{"formula": "P63/mmc C(0001) on R-3m KNdTe2(0001)", "xc": "ML-r²SCAN+rVV10", "interface dipole [eV]": 1.68}
{"formula": "Ag₃RuRh₂Sn₃", "sg": "P3̄m1, #164", "xc": "ML-r²SCAN", "reflectance (650 nm) [%]": 53.3}
{"formula": "BaCaSi₃", "sg": "Cmcm, #63", "xc": "ML-r²SCAN", "resistivity times mean free path along best axis [×10⁻¹⁶ Ω m²]": 14.4}
{"formula": "Cu₅₂Mg₄₈ glass", "xc": "ML-r²SCAN", "remark": "a learned potential made the glass", "mean bond length [Å]": 2.846}
{"formula": "Ti₄₂V₇ZnIn₇CuAu₂", "sg": "I4̄m2, #119", "xc": "ML-r²SCAN", "states at the Fermi level [per eV per atom]": 0.85}
{"formula": "Be₄Si₃Ni₃Te₂Se₁₁", "sg": "C2/m, #12", "xc": "ML-r²SCAN and r²SCAN+rVV10", "birefringence": 0.397}
{"formula": "RbTaSe₂", "sg": "P6₃/mmc, #194", "xc": "ML-HSE06", "estimated least direct gap with spin-orbit coupling [eV]": 1.33}
{"formula": "Y₃OsO₇", "sg": "Cmcm, #63", "xc": "ML-r²SCAN", "hole mass (along c) [m_e]": 5.6}
{"formula": "Ga₃YN₄", "sg": "Cm, #8", "xc": "ML-r²SCANh", "volume [Å³ per atom]": 12.7}
{"formula": "Y₂CrVO₈", "sg": "P4/nmm, #129", "xc": "ML-r²SCAN+U", "mean phonon frequency [cm-1]": 383}
{"formula": "BaCa₂Zr₃Cu₁₄", "sg": "P3m1, #156", "xc": "ML-r²SCAN", "lowest plasmon [eV]": 11.3}
{"formula": "Ba₃Ca₂Cu₅Si₁₀Ag₅", "sg": "R3m, #160", "xc": "ML-r²SCAN", "lowest plasmon [eV]": 12.7}
{"formula": "RuHg₂O₅", "sg": "P1, #1", "xc": "ML-r²SCAN+U", "largest atomic moment [μB]": 0.93}
{"formula": "CoC₂", "sg": "Pnnm, #58", "xc": "ML-r²SCAN", "formation energy with spin-orbit coupling [eV/atom]": 0.16}
{"formula": "MgSiAs2", "sg": "I-42d", "case": "Zn on Mg's site", "xc": "ML-r²SCAN with HSE06 band edges", "remark": "further charges may be stable", "transition level below conduction band (0/-1) [eV]": 0.01}
{"formula": "KNb7In2O21", "sg": "P21/c", "xc": "ML-r²SCAN", "estimated gap slope with log volume [eV]": -2.53}